Machine-learning estimates, not calculations

Q: What does estimated r2SCAN+rVV10 give for tetragonal TiAl3(101) on an orthorhombic Sr2Si(100) substrate (remark: this method failed a lab check: work of separation)?
A: The interface separation energy is 1.46 J/m².

Task: estimate the estimated r2SCAN+rVV10 result for Pm-3m TmIn3(100) on P-3m1 Ta2C(10-10).
Answer: interface separation energy 3.71 J/m²

Task: estimate the estimated r2SCAN+rVV10 result for tetragonal Ta2B(001) on a tetragonal Zr3Te(100) substrate.
Answer: interface separation energy 3.36 J/m²

Task: estimate the estimated r2SCAN+rVV10 result for cubic AcH2(111) on a hexagonal WN(10-10) substrate.
Answer: interface separation energy 2.25 J/m²